ML-r2SCAN with HSE06's shift predicts that amorphous P0.42Ti0.37Ga0.21O2.1 (remark: a learned potential made the glass; this method failed a lab check) has an estimated Tauc gap of 4.33 eV.

ML-r2SCAN with HSE06's shift predicts that amorphous Si55Mo28Na17 oxide (remark: a learned potential made the glass; this method failed a lab check) has an estimated Tauc gap of 4.37 eV.